{"compound": "(100) Sn8InMn6Se24 surface", "space_group": "C2", "method": "ML-DFT-r2SCAN", "surface energy [J/m2]": 0.22}
{"compound": "(010) thallium(III) selenide surface", "space_group": "Cmc21", "method": "ML-r2SCAN+rVV10", "surface energy [J/m2]": 0.28}
{"compound": "Pt2CuAl2", "space_group": "P4/mbm", "system": "(210) surface", "method": "ML-DFT-r2SCAN", "surface energy [J/m2]": 1.56}
{"compound": "(321) Al5Ge7 surface", "space_group": "I4mm", "method": "ML-DFT-r2SCAN", "surface energy [J/m2]": 0.75}
{"compound": "ZnIn2Se2S2", "space_group": "P-42m", "system": "(001) surface", "method": "ML-DFT-r2SCAN", "surface energy [J/m2]": 0.46}
{"compound": "(31-1) Sn2Ag2Ga2Ti4Te13 surface", "space_group": "Cc", "method": "ML-DFT-r2SCAN", "surface energy [J/m2]": 0.23}
{"compound": "(10-11) Ir2Sn3Te3 surface", "space_group": "R-3", "method": "ML-DFT-r2SCAN", "surface energy [J/m2]": 0.93}
{"compound": "(0001) CuZn3 surface", "space_group": "P63/mmc", "method": "ML-DFT-r2SCAN", "surface energy [J/m2]": 0.90}
{"compound": "LuSi3Te5As6", "space_group": "Ama2", "system": "(110) surface", "method": "ML-r2SCAN+rVV10", "surface energy [J/m2]": 0.38}
{"compound": "(211) AgInSeS surface", "space_group": "I-42d", "method": "ML-r2SCAN+rVV10", "surface energy [J/m2]": 0.57}
{"compound": "(10-10) TaHfScO6 surface", "space_group": "P321", "method": "ML-DFT-r2SCAN", "surface energy [J/m2]": 1.48}
{"compound": "(110) SbF2 surface", "space_group": "Pbcn", "method": "ML-DFT-r2SCAN", "surface energy [J/m2]": 0.03}